## K3Zn4CdSb3Te11 (P-1, No. 2)
ML-r²SCAN+rVV10 results
vibrational free energy (200 K): -22.7 meV/atom

## Ba3AlZnAg3O6 (P-4, No. 81)
ML-DFT (r2SCAN) results
vibrational free energy (200 K): 21.0 meV/atom

## calcium ferrite-type SrSm2O4
ML-DFT (r2SCAN) results
vibrational free energy (200 K): 32.6 meV/atom

## BaRu3O6 (C2/c)
ML-DFT (r2SCAN) results
vibrational free energy (200 K): 54.5 meV/atom

## Al5Ag3Sb3Pt3O26 (Pmc2_1, No. 26)
ML-DFT (r2SCAN) results
vibrational free energy (200 K): 67.9 meV/atom

## Y2(TeO4)3 (R-3c, No. 167)
ML-DFT (r2SCAN) results
vibrational free energy (200 K): 58.0 meV/atom

## Mg6HfO8 (Pmmm, No. 47)
ML-DFT (r2SCAN) results
vibrational free energy (200 K): 63.1 meV/atom

## MgTa2Al3RhO12 (Imma)
ML-DFT (r2SCAN) results
vibrational free energy (200 K): 73.5 meV/atom

## RbLi6(GaO3)2F (Pnma)
ML-DFT (r2SCAN) results
vibrational free energy (200 K): 59.5 meV/atom

## Rb4HgI6 (R-3c, No. 167)
ML-r²SCAN+rVV10 results
vibrational free energy (200 K): -45.0 meV/atom

## Y3Si6N11 (P4bm, No. 100)
ML-DFT (r2SCAN) results
vibrational free energy (200 K): 91.6 meV/atom

## BaSrTeO (R3m, No. 160)
ML-r²SCAN+rVV10 results
vibrational free energy (200 K): -5.1 meV/atom